Surrogate-model predictions

SiC (F-43m), interstitially diffusing Lu [+3], 3C / ML-predicted r2SCAN / migration barrier 2.68 eV